Machine-learning estimates for possibly hypothetical materials:

| formula | symmetry | method | heat of formation [eV atom⁻¹] |
|---|---|---|---|
| KYVCl6 | P-31c, trigonal | ML-r2SCAN+U | -2.2 |
| Cd6SnO8 | Fm-3m, cubic | ML-r2SCAN | -1.4 |
| ScNb2AlBr4O6 | C2/c, monoclinic | ML-r2SCAN+U+rVV10 | -2.5 |
| W2GeO6 | Fddd | ML-r2SCAN | -1.9 |
| Zn3GaMoPtO8 | C2/m, monoclinic | ML-r2SCAN+U | -1.7 |
| Y5HfSc2TiN8 | P4mm, tetragonal | ML-r2SCAN | -1.9 |
| Sc8HfN6 | R-3, rhombohedral | ML-r2SCAN+rVV10 | -1.8 |
| HfNb3In2C2 | P3m1, trigonal | ML-r2SCAN | -0.6 |
| PdCu47Ga16 | Cm, monoclinic | ML-r2SCAN | -0.1 |
| Sr2Sn3O8 | C2/m, monoclinic | ML-r2SCAN | -2.3 |
| Ni2Ag5As2 | C2/m, monoclinic | ML-r2SCAN | 0.0 |
| TaMn4Nb7O24 | P-31m, trigonal | ML-HSE06 | -2.6 |